Estimates from a network trained on simulations for known or invented materials:

Crystal; Space group; Case; Functional; Remark; Result
Cmcm ZrSi(001) on P-3m1 La2O2S(0001); -; -; ML-r2SCAN+rVV10 with HSE06 band edges; this method failed a lab check; ΦBn 1.02 eV
amorphous HfGeO4 on SiGe3; -; -; ML-r2SCAN with hybrid band edges; "a learned potential made the glass; this method failed a lab check"; conduction band offset (insulator relative to the semiconductor) 1.76 eV
amorphous Zr64La25Y11 oxide; -; -; ML-r²SCAN; a learned potential made the glass; DC dielectric constant 23.7
amorphous Si43B33Al24 oxide; -; -; ML-r2SCAN+rVV10; a learned potential made the glass; elastic modulus 57 GPa
amorphous 61.4SnO2·32.8ZrO2·5.8Al2O3; -; -; ML-r2SCAN+rVV10; a learned potential made the glass; elastic modulus 133 GPa
CsRb3C8I12N8; P21/c; (10-2) surface, from the bulk band edges; ML-HSE; -; IP 6.48 eV
amorphous In71Al20Ga9 oxide; -; -; ML-r2SCAN+rVV10; a learned potential made the glass; mass per unit volume 6.12 g/cc
Si2B11P; Cm; B-site vacancy, in the growth regime where the defect forms most readily; ML-r2SCAN with HSE06 band edges; further charges may be stable; ΔHf (EF = E_VBM + Eg/2) 3.98 eV